Estimates from a network trained on simulations for materials that may not exist (not calculations):

Calculations on H6 La1 Li1 Na2 (R-3m) with ML-r2SCAN shifted to the HSE06 gap yield a predicted optical absorption onset relative to Eg of 0.516 eV.
With ML-r2SCAN+rVV10 shifted to the HSE06 gap, we obtain for C13H18N8 (P-1) a predicted optical absorption onset relative to Eg of 0.052 eV.
Calculations on AgZn2GaSe2S2 (Cm) with ML-r2SCAN+rVV10 shifted to the HSE06 gap yield a predicted optical absorption onset relative to Eg of 0.196 eV.
Calculations on K1 O6 Te1 V1 (P212121) with ML-r2SCAN shifted to the HSE06 gap yield a predicted optical absorption onset relative to Eg of 0.116 eV.
With ML-r2SCAN+U shifted to the HSE06 gap, we obtain for Cr6 F11 O1 (P31) a predicted optical absorption onset relative to Eg of 0.026 eV.
Calculations on Bi2 Ca1 O6 Si1 (C2/c) with ML-r2SCAN shifted to the HSE06 gap yield a predicted optical absorption onset relative to Eg of 0.182 eV.
Calculations on K3 Nb2 O9 Os1 (P-3m1) with ML-r2SCAN shifted to the HSE06 gap yield a predicted optical absorption onset relative to Eg of 0.607 eV.
With ML-r2SCAN+rVV10 shifted to the HSE06 gap, we obtain for H28C17S2N17O10 (P-1) a predicted optical absorption onset relative to Eg of 0.104 eV.
Calculations on Al16 Hf7 N1 O39 P1 (P1) with ML-r2SCAN shifted to the HSE06 gap yield a predicted optical absorption onset relative to Eg of 0.087 eV.
With ML-r2SCAN+rVV10 shifted to the HSE06 gap, we obtain for Li2 Na2 S4 Ti1 (P-1) a predicted optical absorption onset relative to Eg of 0.162 eV.
Calculations on YBeCr3O7 (C2/m) with ML-r2SCAN+U+rVV10 shifted to the HSE06 gap yield a predicted optical absorption onset relative to Eg of 0.171 eV.
Calculations on FrHBr2 (Ima2) with ML-r2SCAN+rVV10 shifted to the HSE06 gap yield a predicted optical absorption onset relative to Eg of 0.099 eV.
With ML-r2SCAN+rVV10 shifted to the HSE06 gap, we obtain for C2 F6 O6 S2 Sr1 (R-3) a predicted optical absorption onset relative to Eg of 0.437 eV.
Calculations on cesium tetrabromomanganate(II) (Cs2MnBr4) (P312) with ML-r2SCAN+U+rVV10 shifted to the HSE06 gap yield a predicted optical absorption onset relative to Eg of 0.218 eV.
With ML-r2SCAN+U shifted to the HSE06 gap, we obtain for Mg1 Mo1 O6 Sc2 (P21) a predicted optical absorption onset relative to Eg of 0.082 eV.
Calculations on Ba10 Co1 H8 N6 O4 S2 (P-1) with ML-r2SCAN+rVV10 shifted to the HSE06 gap yield a predicted optical absorption onset relative to Eg of 0.154 eV.
Calculations on Ca2 Cu2 Ga1 La1 O7 (Ima2) with ML-r2SCAN+U shifted to the HSE06 gap yield a predicted optical absorption onset relative to Eg of 0.466 eV.
With ML-r2SCAN shifted to the HSE06 gap, we obtain for Y11CuRh4O24 (R-3) a predicted optical absorption onset relative to Eg of 0.003 eV.
Calculations on Br14 Cr2 Fr4 Pb1 Rb2 (P1) with ML-r2SCAN+rVV10 shifted to the HSE06 gap yield a predicted optical absorption onset relative to Eg of 0.078 eV.
With ML-r2SCAN+U shifted to the HSE06 gap, we obtain for Mo1 O7 Rh3 (P212121) a predicted optical absorption onset relative to Eg of 0.092 eV.
Calculations on lithium niobate (LiNbO3) (R3m) with ML-r2SCAN shifted to the HSE06 gap yield a predicted optical absorption onset relative to Eg of 0.370 eV.
With ML-r2SCAN shifted to the HSE06 gap, we obtain for double perovskite NaLa2IrO6 a predicted optical absorption onset relative to Eg of 0.045 eV.
With ML-r2SCAN+U shifted to the HSE06 gap, we obtain for C1 Fe3 Ni1 O8 (C2/m) a predicted optical absorption onset relative to Eg of 0.121 eV.
Calculations on Au3 S3 Y1 (P63/mmc) with ML-r2SCAN+rVV10 shifted to the HSE06 gap yield a predicted optical absorption onset relative to Eg of 0.136 eV.